ML-DFT (PBEsol) gives ZrNb4Mo3 (P4/mmm) an electron-phonon resistivity at 300 K of 16.2 μΩ·cm.
ML-r2SCAN meta-GGA predicts that tetragonal Au1 Ta1 (P4/nmm, No. 129) has a plasma energy of 5.09 eV.
ML-r²SCAN+rVV10 predicts that orthorhombic As1 Hf1 Pd1 (Cmcm, No. 63) has a formation energy from the elements of -0.87 eV/atom.
ML-r2SCAN meta-GGA gives selenium in iridium at 450 K a ΔG_seg (bulk → GB) of -1.46 eV.
ML-r²SCAN+rVV10 gives 1L HfSe2 supported on Zn(0001) an unrelaxed interfacial cleavage energy of 0.49 J m-2.
ML-r2SCAN meta-GGA predicts that Ti4CoAl10Ge (P1) has a predicted E_gap of 0.00 eV.
ML-r2SCAN meta-GGA gives monoclinic Co2 Sc5 (C2/c, No. 15) a predicted E_gap of 0.00 eV.
ML-r2SCAN meta-GGA predicts that a MoCu gate on amorphous Al2O3 (remark: a learned potential made the glass; this method failed a lab check) has a WF_eff of 3.99 eV.
ML-r²SCAN+rVV10 with HSE06 band edges gives a Si_Al center in rhombohedral Al1 Cd1 S1 Sb1 (R3m, No. 160) (remark: further charges may be stable) a (−/0) CTL above the VBM of 1.23 eV.
ML-r²SCAN+U+rVV10 gives hexagonal Ce2 I9 Rb3 (P63/m, No. 176) (remark: without LO-TO splitting) a maximum zone-center phonon frequency (no LO-TO splitting) of 153 cm^-1.
ML-r²SCAN+rVV10 with HSE06 band edges gives La(111) deposited on Zr-terminated SrZrO3(010) an n-SBH of 0.67 eV.
ML-r2SCAN meta-GGA gives orthorhombic B2 Pt1 Zr1 (110) (Pnma, No. 62) an E_surf of 2.18 J m-2.